1. Sn₂Cr₄Ti₆Mg₃N₅ in P1: ML-r2SCAN bulk over shear modulus 1.51
2. TiNi₂Si₂O₈ in C2/m: ML-r²SCAN+U magnetisation 0.001 T